amorphous Zr10Ca34Se56
functional: ML-r2SCAN+rVV10
remark: a learned potential made the glass
Young's modulus E: 40.7 GPa